Machine-learned estimates follow: all values approximate what the named method would give, and none is a calculation or measurement. Some random noise has been added.

Result for LaAlO3(10-14) (rhombohedral perovskite structure) coated with RuAl(110), with 7.4e14 atoms/cm² of C at the boundary (remark: not checked against measurements), estimated r2SCAN level, relaxed work of separation (cost per unit area of detaching the film, with the impurity on the more favourable face): 1.32 J/m².
Applied to the CuPd(110)/Hf-ended SrHfO3(101) (orthorhombic perovskite structure) junction incorporating a sheet density of 9.0e14 N atoms per cm² (remark: not checked against measurements), estimated r2SCAN gives the relaxed work of separation (impurity left on the energetically preferred surface) as 0.2 J/m².
If you need the relaxed separation energy per unit area for Ru(0001) on X1 oxyorthosilicate-type La2SiO5(-101) with Cl at a dose of 5.5e14 cm^-2 between them (remark: this method failed a lab check: a work of adhesion's change between two substrates), estimated r2SCAN+rVV10 gives about 0.7 J/m2.
Here the relaxed separation work (lower of the values for leaving the impurity on the film or on the substrate) for the In(101)-on-MgF2(110) (rutile structure) interface carrying F impurities at 8.1e14 cm⁻² (remark: not checked against measurements) is given by estimated r2SCAN as about 0.9 J/m².
For Sn(100) bonded to WSi2(001) (molybdenum disilicide structure) with B at a coverage of 3/4 ML in between (remark: not checked against measurements), the estimated r2SCAN relaxed separation energy per unit area is 0.93 J/m².
The short answer is that the estimated r2SCAN work of separation (relaxed separated slabs minus the joined interface, per unit area, with the impurity on its preferred side) for the Nb(110)/La2O3(0001) (A-type sesquioxide structure) interface after the addition of 1 ML of O (remark: not checked against measurements) is about 0.95 J/m².
The entry for Tl(0001) on TaN(110) (rock salt structure) with 4.9 S atoms per square nanometre between them (remark: this method has passed no lab check, and failed one on pairs that react) records the estimated r2SCAN+rVV10 relaxed separation work (lower of the values for leaving the impurity on the film or on the substrate) as about 1.28 J/m2.
This section concerns the interface between Rh(111) and calcite-type CaCO3(10-14) containing S at 13.7 atoms per nm² (remark: not checked against measurements), whose relaxed work of separation (impurity left on the energetically preferred surface) in estimated r2SCAN is 0.11 J/m².
For reference, the estimated r2SCAN+rVV10 relaxed film-substrate work of separation for Cr(110) on Ta-ended TaN(0001) (tungsten carbide structure) with 2.7 B atoms per square nanometre where the two meet (remark: this method has passed no lab check, and failed one on pairs that react) is 5.24 J/m².
For Au(111) on Nb-ended aluminium diboride-type NbB2(0001) with 3.0e14 atoms/cm² of B where the two meet (remark: this method has passed no lab check, and failed one on pairs that react), the work of separation at the estimated r2SCAN+rVV10 level of theory is 4.18 J/m².
For Cd(0001) bonded to Al-ended aluminium diboride-type AlB2(0001) with 11.0 atoms/nm² of F in between (remark: this method has passed no lab check, and failed one on pairs that react), estimated r2SCAN+rVV10 gives the work of separation as 0.4 J/m².
With estimated r2SCAN+rVV10, the relaxed adhesion energy (work per area to split the interface, minimized over which surface keeps the impurity) for the Sn(100)/GaN(10-10) (wurtzite structure) stack with a sheet density of 9.6e14 F atoms per cm² between the layers (remark: this method failed its lab check) is about 1.5 J/m2.
Entry for Al(111) deposited over 3.1e14 H atoms per square centimetre on ε-TaN-type TaN(11-20) (remark: not checked against measurements): estimated r2SCAN work of separation (relaxed, with the impurity staying on whichever surface gives the lower energy) = about 1.3 J/m².
Modelling Al3Sc(111) deposited over B at a coverage of 0.17 ML on TaSi2(0001) (C40 structure) (remark: not checked against measurements) with estimated r2SCAN, one finds that the relaxed work of separation (cost per unit area of detaching the film, with the impurity on the more favourable face) is 2.8 J/m2.
Property: relaxed separation energy per unit area; system: the Os(0001)/wurtzite-type ZnO(10-10) junction incorporating 7.0 atoms/nm² of S (remark: not checked against measurements); estimated r2SCAN value: 0.3 J/m2.
Checked the estimated r2SCAN relaxed work of adhesion for the CuZn(110)/N-ended TaN(0001) (tungsten carbide structure) junction incorporating 9.4 atoms of Cl per square nanometre (remark: not checked against measurements) and got 0.1 J/m².
[estimated r2SCAN] The relaxed separation energy per unit area for Ga(010)/NaF(001) (rock salt structure) with N at 4.8 atoms per nm² between film and substrate (remark: not checked against measurements) is 0.1 J/m².
